# Predictions of a model fitted to DFT (not first-principles results)

K2WS4 in Pnma | ML-r2SCAN and r2SCAN+rVV10 | static permittivity 7.5
Rb4NaLiCu2Cl8 in P-1 | ML-r2SCAN+rVV10 and HSE06 | static permittivity 6.51
YInS3 in Pnma | ML-r2SCAN and r2SCAN+rVV10 | static permittivity 20.1
MnGaF5 in Immm | ML-r2SCAN+U and HSE06 | static permittivity 7.8
NaLiBe3MoO7 in Cc | ML-DFT-r2SCAN | static permittivity 10.3
Ba3Ti2O7 in I4/mmm | ML-DFT-r2SCAN | static permittivity 93
NaLi5Zn6V5SbO24 in P1 | ML-DFT-r2SCAN | static permittivity 8.2
SrTiAs2O8 in P-1 | ML-DFT-r2SCAN | static permittivity 15.9
AlZrSbO6 in Pm | ML-DFT-r2SCAN | static permittivity 15.5
TaSi4N7 in F-43m | ML-DFT-r2SCAN | static permittivity 11.1
Na6TeO6 in R-3 | ML-r2SCAN+U, with HSE06's ε∞ | static permittivity 7.5
CaB2O4 in Pna21 | ML-DFT-r2SCAN | static permittivity 8.5
Sc2Ti2Fe4O13 in P1 | ML-r2SCANh | static permittivity 26.6
ZnIn2Te3O in P1 | ML-r2SCAN and r2SCAN+rVV10 | static permittivity 13.0
Sr5Hg2SnBr16 in Cm | ML-HSEsol | static permittivity 10.5
Rb2MgV2O7 in P-421m | ML-r2SCANh | static permittivity 6.27
La5GaTe8 in I-4 | ML-r2SCAN and r2SCAN+rVV10 | static permittivity 32.5
NiIn3O6 in P-31m | ML-r2SCAN+U and HSE06 | static permittivity 13.2
SrYScO4 in Pnma | ML-PBEsol+U | static permittivity 20.4
BaPO3F in P21/c | ML-DFT-r2SCAN | static permittivity 8.0
Na2Rh2GeS6 in C2/m | ML-r2SCAN and r2SCAN+rVV10 | static permittivity 12.4
La(H2PO4)3 in Cmme | ML-DFT-r2SCAN | static permittivity 6.21
SiSb4 in Cmc21 | ML-HSEsol | static permittivity 16.0
AuSi3C4As in P21/c | ML-DFT-r2SCAN | static permittivity 11.6
SrPdWS6 in P21 | ML-DFT-r2SCAN | static permittivity 12.2
LiRhO2 in R-3m | ML-r2SCAN+U | static permittivity 21.3
CrIn2TeO8 in Cmmm | ML-r2SCAN+U and HSE06 | static permittivity 16.0
RaNbO2N in P31 | ML-r2SCANh | static permittivity 33.0
Ni3Mo2O8(TeO3) in C2/m | ML-r2SCAN+U, with HSE06's ε∞ | static permittivity 9.3
ZnNiPt2O6 in Cmmm | ML-r2SCAN+U | static permittivity 12.8
Ba5Ce3HfTe13 in C2 | ML-HSEsol | static permittivity 18.6
Ba3LaIrO6 in R-3c | ML-r2SCAN+U and HSE06 | static permittivity 16.0